Surrogate-model predictions

When SrCaSn (100) deposited on BaTe (100) is calculated with estimated r2SCAN+rVV10, the work of separation is 0.8 J/m². When ZrRh₃ (110) deposited on SrY₂O₄ (001) is calculated with estimated r2SCAN+rVV10 (remark: this method failed a lab check: work of separation), the work of separation is 1.6 J/m².